# Values estimated by a neural network for possibly hypothetical materials (not first-principles results)

Within ML-r²SCAN, tetragonal Ce$_2$PdGa$_7$ [P4mm] is found to have a density ρ of 7.41 g/cm^3.
Within ML-r²SCAN, monoclinic BaAl$_2$F$_8$ [C2] is found to have a minimum lattice contribution to the thermal conductivity of 1.14 W/(m·K).
Within ML-r²SCAN, tetragonal calcium titanium oxide [I4/mcm] is found to have an electron DOS effective mass of 2.09 m_0.
Within ML-r2SCAN+rVV10, a neutral I-site vacancy in rhombohedral Na$_3$Tl$_2$I$_5$ [R$\bar{3}$m] is found to have a change in net magnetic moment per vacancy of 0.983 Bohr magnetons.
tetragonal Y$_6$Al$_{21}$Co$_2$Ni [P4mm] was studied in ML-r²SCAN, where its minimum plasma frequency equals 1.82 eV.
Within ML-r²SCAN, TeCd2P2 [R3m] is found to have an ab-plane effective electron mass of 0.235 m_0.
Within ML-r²SCAN, Mn2Al3In2Fe9Ag7 [Imm2] is found to have a reflectance at a wavelength of 550 nm of 54.4 %.
orthorhombic Fe$_2$Mn$_2$(SO$_4$)$_3$ [Cmc2$_1$] was studied in ML-r2SCAN+U, where its estimated minimum direct energy gap equals 2.89 eV.
Within ML-HSE, cubic Fr$_2$RbScI$_6$ [Fm$\bar{3}$m] is found to have an estimated band gap including spin-orbit coupling of 3.35 eV.
triclinic Na$_2$U$_3$O$_8$(WO$_3$)$_2$ [P$\bar{1}$] was studied in ML-r2SCAN shifted to the HSE06 gap with spin–orbit coupling, where its direct-transition absorption onset at α = 10 × 10⁴ cm⁻¹ equals 3.25 eV.
Within ML-r2SCAN+rVV10, a-C-H (32 at.% H, balance C, density 2.213 g/cm³) (remark: a learned potential made the glass) is found to have a mean bond distance of 1.468 Å.
Within ML-r²SCAN, monoclinic dicobalt arsenide [Pm] is found to have a DOS(E$_F$) of 0.267 per eV per atom.